Approximate values: calculated results with some random noise added.

In approximate r²SCAN, the segregation energy from bulk Al0.25Ga0.75N associated with substitutional O on the N site at the Al0.25Ga0.75N/GaN(0001) interface (sheet concentration of 2.85×10¹⁴ atoms/cm²) is about 0.00 eV.
The approximate r²SCAN functional places the migration energy (E_m) for three-dimensional transport for magnesium interstitial migration in bixbyite Sc2O3 (q = +2) (remark: 1 of the search's elastic bands or relaxations gave no result, which could hide a lower path) at 1.50 eV.
Approximate HSE puts the E_b (neutral defects, positive if bound) for the yttrium-strontium pair (Y_Zr–Sr_Zr) in baddeleyite (ZrO2) (remark: the host may rearrange around Sr_Zr–Y_Zr(0); the host may rearrange around Sr_Zr(0)) at about 0.6 eV.
Method: approximate r²SCAN; property: migration energy (E_m) for three-dimensional transport; structure: vacancy-mediated fluorine diffusion on the oxygen sublattice in rutile SnO2 (q = +3) (remark: The guest and the vacancy have formal charges of one sign, so they may repel, and be kept together only by the definition); value: 1.08 eV.
Approximate HSE06 (VASP, unrelaxed, k points: 2) segregation energy ΔE_seg vs. bulk for P in a void of the film (site 2, with 3 Ti and 5 Si as neighbours) at a contact of amorphous Ti0.50Si0.50 on Si, sample 23: 2.6 eV.
In this work, the activation barrier for 3D migration (upper bound) for palladium interstitial migration in rutile SnO2 (q = +2) at the approximate r²SCAN level is about 1.36 eV.
The table lists the approximate r²SCAN migration energy (E_m) for three-dimensional transport for N migration by the interstitial mechanism in Y3Al5O12 (Ia-3d, garnet, charge +3) as 0.96 eV.
The predicted transition level (+/3+) below E_c for the tin-nitrogen pair (Sn_Ga–N_O) in InGaZnO4 (No. 10, compositionally ordered alloy) (remark: the host may rearrange around N_O–Sn_Ga(+3)), using approximate HSE, is about 2.3 eV.
Method: approximate r²SCAN; property: relative energy of the most stable configuration found at 2.52 Å separation (q = 0, closest pair set to zero); structure: the sulfur-magnesium pair (S_C–Mg_C) in cubic diamond (C); value: about 1.86 eV.
Checked the approximate HSE segregation energy from bulk In0.5Ga0.5P for substitutional O on the P site at the In0.5Al0.5P/In0.5Ga0.5P(001) interface (sheet concentration of 1.55×10¹⁴ atoms/cm²) and got about -0.9 eV.
The approximate HSE06+SOC prediction for the conduction band offset (Al0.25Ga0.75As relative to In0.0625Ga0.9375As0.875Sb0.125) of the interface of In0.0625Ga0.9375As0.875Sb0.125 with AlGaAs (25% Al) grown on GaAs(001) is 0.07 eV.
With the approximate HSE functional, the energy at the top of the highest solute-atom jump for vacancy-mediated phosphorus diffusion on the germanium sublattice in diamond-cubic Ge (q = -1) (remark: At the lowest form or the saddle a carrier is only weakly bound, and spreads over much of the supercell) works out to about 1.35 eV.
When As for Si in plane 1 (site 1, with 3 Ti and 3 Si as neighbours) at a contact of amorphous Ti0.50Si0.50 on Si, sample 11 is treated with approximate HSE06+SOC, the ΔΦ_Bn is about -0.1 eV.
According to approximate r²SCAN, the vacancy formation energy E_f for vacancy-mediated vanadium diffusion on the molybdenum sublattice in bcc Mo equals 2.8 eV.
Note on InAs/In0.625Al0.375P on InP(001): valence band offset (InAs relative to In0.625Al0.375P) with approximate HSE06+SOC is about 0.66 eV.
